ML-r2SCAN + spin-orbit coupling predicts that Ra3AlHO4 (I4mm) has a r2SCAN gap with the coupling of 3.88 eV.
ML-DFT (r2SCAN) predicts that ZrF2 (I4/mcm) has an electron mass (along c) of 1.66 m_e.
ML-DFT (r2SCAN) gives CuNiCaF6 (P-31c) a Young's modulus of 84 GPa.
ML-DFT (r2SCAN) gives Zn2(PdO3)F2 (Pnma) an electron density of states mass of 3.6 m_e.
ML-DFT (r2SCAN) predicts that Ca4MgSiSb2O12 (P4_2/mmc) has a vibrational free energy (298 K) of 45 meV/atom.
ML-DFT (r2SCAN) gives Cs2VOF5 (I4mm) a hole density of states mass of 26.7 m_e.
ML-DFT (r2SCAN) gives HfCrMn (Imma) an isochoric specific heat at 298 K of 0.242 J/(g K).
ML-r2SCAN+rVV10 gives Ba3GeS4 (Pmm2) a longitudinal sound speed of 4.04 km/s.
ML-r2SCAN+U and HSE06 gives BiRhO3 (Pm) an electronic polarisability of 10.1 Å³ per formula unit.
ML-DFT (r2SCAN) predicts that Pd4Ag3Zn2 (C2/m) has an interband ε2 (1.25 eV) of 16.9.
ML-DFT (r2SCAN) gives BaPtAl (P2_13) a bulk over shear modulus of 4.43.
ML-r2SCAN + spin-orbit coupling predicts that Zn2Ti3O8 (P-1) has a conduction spin splitting coefficient α of 0.0000 eV Å.
ML-r2SCAN+rVV10 predicts that Rb2TeAs2 (P4/mbm) has a volume of 35.1 Å³/atom.
ML-r2SCAN+rVV10 shifted to the HSE06 gap gives SbBr2F5 (P-1) an onset of direct absorption at 10 per μm of 3.96 eV.
ML-DFT (r2SCAN) predicts that Y2C3Sb (Cm) has an interband ε2 (1.25 eV) of 11.2.
ML-r2SCAN shifted to the HSE06 gap + spin-orbit coupling predicts that PbCrInCl6 (P-31c) has a refractive index at 589 nm (across c) of 2.27.